GaAs/GaP0.125Sb0.875 on Si0.25Ge0.75(110); ML-HSE06 + SOC (remark: this method failed a lab check); valence band lineup (GaAs measured from GaP0.125Sb0.875) -1.02 eV
Al0.75Ga0.25N/In0.125Al0.375Ga0.5N on GaN(0001); ML-HSE06 + SOC (remark: this method failed a lab check); valence band lineup (Al0.75Ga0.25N measured from In0.125Al0.375Ga0.5N) -0.32 eV
InGaAs (81.25% In)–Al0.1875Ga0.8125As0.25Sb0.75 heterointerface, strained to Al0.5Ga0.5As (001); ML-HSE06 + SOC (remark: this method failed a lab check); valence band lineup (In0.8125Ga0.1875As measured from Al0.1875Ga0.8125As0.25Sb0.75) -0.54 eV
Hg0.0625Cd0.8125Mg0.125S0.125Se0.875–Zn0.75Mg0.25S0.125Te0.875 heterointerface, strained to ZnTe (001); ML-HSE06 + SOC (remark: this method failed a lab check); valence band lineup (Hg0.0625Cd0.8125Mg0.125S0.125Se0.875 measured from Zn0.75Mg0.25S0.125Te0.875) -0.67 eV
CdMgS (37.5% Cd)–InAlP (12.5% In) heterointerface, strained to GaAs (001); ML-HSE06 + SOC (remark: this method failed a lab check); valence band lineup (Cd0.375Mg0.625S measured from In0.125Al0.875P) -1.32 eV
MgS–In0.0625Ga0.9375As0.875P0.125 heterointerface, strained to GaAs (001); ML-HSE06 + SOC (remark: this method failed a lab check); valence band lineup (MgS measured from In0.0625Ga0.9375As0.875P0.125) -2.39 eV
Al0.0625Ga0.9375As0.5625Sb0.4375/In0.375Al0.5625Ga0.0625As0.9375P0.0625 on GaAs(001); ML-HSE06 + SOC (remark: this method failed a lab check); valence band lineup (Al0.0625Ga0.9375As0.5625Sb0.4375 measured from In0.375Al0.5625Ga0.0625As0.9375P0.0625) 0.77 eV
InAs0.6875P0.3125/In0.125Al0.875Sb on GaSb(001); ML-HSE06 + SOC (remark: this method failed a lab check); valence band lineup (InAs0.6875P0.3125 measured from In0.125Al0.875Sb) -0.37 eV
AlAs–In0.25Al0.375Ga0.375As heterointerface, strained to GaAs (001); ML-HSE06 + SOC (remark: this method failed a lab check); valence band lineup (AlAs measured from In0.25Al0.375Ga0.375As) -0.47 eV
In0.6875Al0.3125P0.875Sb0.125–In0.875Ga0.125As0.6875P0.3125 heterointerface, strained to In0.8125Al0.1875P (001); ML-HSE06 + SOC (remark: this method failed a lab check); valence band lineup (In0.6875Al0.3125P0.875Sb0.125 measured from In0.875Ga0.125As0.6875P0.3125) -0.26 eV
Zn0.5625Mg0.4375Se/In0.5625Ga0.4375As on InP(110); ML-HSE06 + SOC (remark: this method failed a lab check); valence band lineup (Zn0.5625Mg0.4375Se measured from In0.5625Ga0.4375As) -1.31 eV
In0.5625Ga0.4375As0.0625P0.9375–HgCdS (43.75% Hg) heterointerface, strained to GaAs (001); ML-HSE06 + SOC (remark: this method failed a lab check); valence band lineup (In0.5625Ga0.4375As0.0625P0.9375 measured from Hg0.4375Cd0.5625S) 0.47 eV
In0.5Al0.0625Ga0.4375As–InAlAs (56.25% In) heterointerface, strained to In0.75Ga0.25As (001); ML-HSE06 + SOC (remark: this method failed a lab check); valence band lineup (In0.5Al0.0625Ga0.4375As measured from In0.5625Al0.4375As) 0.23 eV
In0.1875Ga0.8125As0.75P0.25–GaAsP (31.25% P) heterointerface, strained to GaAs (001); ML-HSE06 + SOC (remark: this method failed a lab check); valence band lineup (In0.1875Ga0.8125As0.75P0.25 measured from GaAs0.6875P0.3125) 0.03 eV
In0.5625Al0.1875Ga0.25As0.75Sb0.25–In0.0625Al0.1875Ga0.75Sb heterointerface, strained to In0.0625Ga0.9375Sb (001); ML-HSE06 + SOC (remark: this method failed a lab check); valence band lineup (In0.5625Al0.1875Ga0.25As0.75Sb0.25 measured from In0.0625Al0.1875Ga0.75Sb) -0.31 eV
AlAs–InAlP (31.25% In) heterointerface, strained to In0.625Al0.375P (001); ML-HSE06 + SOC (remark: this method failed a lab check); valence band lineup (AlAs measured from In0.3125Al0.6875P) 0.21 eV
SiGe (28.125% Ge)–SiGe (59.375% Ge) heterointerface, strained to Si0.75Ge0.25 (001); ML-HSE06 + SOC (remark: this method failed a lab check); valence band lineup (Si0.71875Ge0.28125 measured from Si0.40625Ge0.59375) -0.33 eV
Al0.125Ga0.875As0.1875Sb0.8125–AlAsSb (81.25% Sb) heterointerface, strained to InAs0.9375Sb0.0625 (110); ML-HSE06 + SOC (remark: this method failed a lab check); valence band lineup (Al0.125Ga0.875As0.1875Sb0.8125 measured from AlAs0.1875Sb0.8125) 0.43 eV
InGaP (50% In)–Al0.1875Ga0.8125P0.875Sb0.125 heterointerface, strained to GaP (001); ML-HSE06 + SOC (remark: this method failed a lab check); valence band lineup (In0.5Ga0.5P measured from Al0.1875Ga0.8125P0.875Sb0.125) -0.16 eV
InGaP (62.5% In)–In0.4375Al0.25Ga0.3125As0.4375P0.5625 heterointerface, strained to InP (110); ML-HSE06 + SOC (remark: this method failed a lab check); valence band lineup (In0.625Ga0.375P measured from In0.4375Al0.25Ga0.3125As0.4375P0.5625) -0.07 eV
AlSb–AlGaSb (68.75% Al) heterointerface, strained to Zn0.625Cd0.375Se (001); ML-HSE06 + SOC (remark: this method failed a lab check); valence band lineup (AlSb measured from Al0.6875Ga0.3125Sb) -0.15 eV
In0.0625Ga0.9375As0.8125Sb0.1875–AlAsP (6.25% P) heterointerface, strained to InP (001); ML-HSE06 + SOC (remark: this method failed a lab check); valence band lineup (In0.0625Ga0.9375As0.8125Sb0.1875 measured from AlAs0.9375P0.0625) 0.69 eV
Ge/In0.125Al0.625Ga0.25As on GaAs(001); ML-HSE06 + SOC (remark: this method failed a lab check); valence band lineup (Ge measured from In0.125Al0.625Ga0.25As) 0.90 eV
ZnCdSe (31.25% Zn)–InGaSb (50% In) heterointerface, strained to InAs (001); ML-HSE06 + SOC (remark: this method failed a lab check); valence band lineup (Zn0.3125Cd0.6875Se measured from In0.5Ga0.5Sb) -1.54 eV